# ML estimates

ML-r2SCAN run on RbNbO3 (rubidium niobate) (space group P-31c, #163), (0001) surface finished: offset of occupied surface levels above the VB edge = 0.128 eV
ML-r²SCAN+U run on NaLiB4O8 (space group I4/mmm, #139) finished: maximum ωLO(Γ) = 1505 cm-1
ML-r²SCAN and r²SCAN+rVV10 run on Rb5Te3 (space group I4/m, #87) finished: Δn = 0.167
ML-r2SCAN run on Cr3Ir3Pd (space group R-3) finished: unscreened intraband plasma energy = 2.94 eV
ML-r2SCAN run on Hf16Se3O3 (space group P2/c, #13) finished: mass per unit volume = 12.6 g cm⁻³
ML-r²SCAN+rVV10 run on Ge16H20MnN14S2 (space group P-1, #2) finished: single-crystal elastic constant C12 = 20 GPa
ML-r2SCAN run on La2Si3RuGa4 (space group P-4m2, #115) finished: ρ × λ (worst axis) = 49.4 ×10⁻¹⁶ Ω m²
ML-r²SCAN+rVV10 run on P-62m Pt2Ge(10-10) on Pm-3m CoAl(110) finished: CPD = 0.12 eV
ML-r2SCAN run on Li2CaSiO4 (lithium calcium silicate) (space group I-42m, #121), (100) surface finished: offset of occupied surface levels above the VB edge = 0.92 eV
ML-r2SCAN run on Ru3Ni2Zn3 (space group P-62m, #189) finished: interband contribution to ε2 at 0.75 eV = 61
ML-r²SCAN+U run on BeZr2O5 (space group Cmcm) finished: mass per unit volume = 4.52 g cm⁻³
ML-r²SCAN + spin-orbit coupling run on Ra2Sb2O2Se3 (space group C2/m, #12) finished: VB spin splitting = 0.00 meV